# Estimates from a network trained on simulations (not first-principles results)

[ML-HSE06 + SOC] Cd0.375Mg0.625S0.1875Te0.8125/Hg0.3125Zn0.375Cd0.3125Te interface, pseudomorphic on CdTe(110) (remark: this method failed a lab check): E_c(Hg0.3125Zn0.375Cd0.3125Te) - E_c(Cd0.375Mg0.625S0.1875Te0.8125) = -0.58 eV
[ML-r2SCAN+rVV10] SiMoSe4 [Amm2], Mo_Si + Si_Mo antisite pair, charge: 0: energy required to interchange two atoms on nearby lattice sites = 2.63 eV